Machine-learning estimates, not calculations

1. 413 MAX phase AlTi4N3(0001)/cubic Rb2Te(111) interface: ML-predicted r2SCAN+rVV10 (remark: this method failed a lab check: work of separation) work of separation 0.94 J/m2
2. Fm-3m Rb2S(110) on I-42d CuBSe2(101): ML-predicted r2SCAN+rVV10 work of separation 0.84 J/m2